Estimated by a model fitted to DFT

{"compound": "tetragonal NbAs (001)/cubic TiNiSn (110) interface", "method": "ML-r2SCAN+rVV10", "remark": "this method failed a lab check: work of separation", "W_sep [J m⁻²]": 3.6}
{"compound": "trigonal SiTe2 (0001)/rhombohedral B13C2 (0001) interface", "method": "ML-r2SCAN+rVV10", "W_sep [J m⁻²]": 1.5}
{"compound": "bcc Cs (100)/sulvanite-type Cu3TaTe4 (100) interface", "method": "ML-r2SCAN+rVV10", "remark": "this method failed a lab check: work of separation", "W_sep [J m⁻²]": 0.9}
{"compound": "B2 NdCd (111)/rhombohedral Ti5Al2C3 (0001) interface", "method": "ML-r2SCAN+rVV10", "W_sep [J m⁻²]": 3}
{"compound": "I41md NbAs(001) on P6/mmm TiB2(10-12)", "method": "ML-r2SCAN+rVV10", "W_sep [J m⁻²]": 4.2}
{"compound": "monoclinic Nb6C5 (110)/cubic GaAs (111)B interface", "method": "ML-r2SCAN+rVV10", "remark": "this method failed a lab check: work of separation", "W_sep [J m⁻²]": 2.5}
{"compound": "hexagonal MoN (11-20)/hexagonal MoP (0001) interface", "method": "ML-r2SCAN+rVV10", "W_sep [J m⁻²]": 4.9}
{"compound": "P41212 Ti5Si4(101) on P21/c Pt5Se4(001)", "method": "ML-r2SCAN+rVV10", "W_sep [J m⁻²]": 2.4}
{"compound": "tetragonal Ta5Ge3 (110)/cubic LuS (100) interface", "method": "ML-r2SCAN+rVV10", "W_sep [J m⁻²]": 2.1}
{"compound": "orthorhombic InS (100)/tetragonal InGaAs2 (100) [zincblende (110)] interface", "method": "ML-r2SCAN+rVV10", "W_sep [J m⁻²]": 0.8}
{"compound": "monoclinic Cu6Sn5 (100)/tetragonal BaTiO3 (110) interface", "method": "ML-r2SCAN+rVV10", "remark": "this method failed a lab check: work of separation", "W_sep [J m⁻²]": 0.7}
{"compound": "tetragonal Nb5Si3 (101)/tetragonal KAgO (110) interface", "method": "ML-r2SCAN+rVV10", "remark": "this method failed a lab check: work of separation", "W_sep [J m⁻²]": 1.9}
{"compound": "Pm-3m YAg(110) on Pbca HfO2(010)", "method": "ML-r2SCAN+rVV10", "remark": "this method failed a lab check: work of separation", "W_sep [J m⁻²]": 1.8}
{"compound": "body-centered cubic Li (110)/tetragonal Ni3P (101) interface", "method": "ML-r2SCAN+rVV10", "W_sep [J m⁻²]": 2.5}
{"compound": "tetragonal Sr3Ti2O7 (001)/scheelite-type CaZnF4 (001) interface", "method": "ML-r2SCAN+rVV10", "W_sep [J m⁻²]": 1}
{"compound": "I41/amd CaCrO4(101) on Fm-3m MnS(100)", "method": "ML-r2SCAN+rVV10", "W_sep [J m⁻²]": 0.8}
{"compound": "B1 ThSe (100)/bct In (101) interface", "method": "ML-r2SCAN+rVV10", "W_sep [J m⁻²]": 1.3}
{"compound": "MoO3 (100) covered by Re (0001)", "method": "ML-r2SCAN+rVV10", "remark": "this method failed a lab check: a work of adhesion's change between two substrates", "W_sep [J m⁻²]": 1.3}
{"compound": "NiSi (111) covered by CuZn (110)", "method": "ML-r2SCAN+rVV10", "remark": "this method has passed no lab check, and failed one on pairs that react", "W_sep [J m⁻²]": 2.9}
{"compound": "D03 LaMg3 (100)/cubic RhSi (100) interface", "method": "ML-r2SCAN+rVV10", "W_sep [J m⁻²]": 2.5}
{"compound": "F-43m BP(100) on P42/mnm TiO2(110)", "method": "ML-r2SCAN+rVV10", "W_sep [J m⁻²]": 1.8}
{"compound": "tetragonal Nb5Te4 (100)/face-centered cubic Rh (110) interface", "method": "ML-r2SCAN+rVV10", "W_sep [J m⁻²]": 1.8}
{"compound": "hexagonal C (0001)/tetragonal AlInAs2 (100) [zincblende (110)] interface", "method": "ML-r2SCAN+rVV10", "remark": "this method failed a lab check: work of separation", "W_sep [J m⁻²]": 0.3}
{"compound": "tetragonal AcOCl (001)/tetragonal ZnF2 (100) interface", "method": "ML-r2SCAN+rVV10", "W_sep [J m⁻²]": 0.9}
{"compound": "B1 NdTe (100)/cubic TiNiSn (110) interface", "method": "ML-r2SCAN+rVV10", "remark": "this method failed a lab check: work of separation", "W_sep [J m⁻²]": 1.7}
{"compound": "cubic SrTl (111)/body-centered cubic Li (111) interface", "method": "ML-r2SCAN+rVV10", "W_sep [J m⁻²]": 1.3}
{"compound": "Pm-3m LaB6(111) on Fm-3m Au(100)", "method": "ML-r2SCAN+rVV10", "W_sep [J m⁻²]": 1.9}
{"compound": "C2/c Cu6Sn5(001) on Im-3m Li(110)", "method": "ML-r2SCAN+rVV10", "W_sep [J m⁻²]": 1.9}
{"compound": "cubic ScPd3 (110)/cubic Li2Te (111) interface", "method": "ML-r2SCAN+rVV10", "remark": "this method failed a lab check: work of separation", "W_sep [J m⁻²]": 1.5}
{"compound": "rhombohedral Zr3O (0001)/tetragonal TaO2 (100) interface", "method": "ML-r2SCAN+rVV10", "W_sep [J m⁻²]": 3.1}
{"compound": "AlB2-type ThNi2 (0001)/cubic NbO (100) interface", "method": "ML-r2SCAN+rVV10", "W_sep [J m⁻²]": 4.2}
{"compound": "orthorhombic IrGe (001)/ε-Ni3N (10-11) interface", "method": "ML-r2SCAN+rVV10", "W_sep [J m⁻²]": 3.8}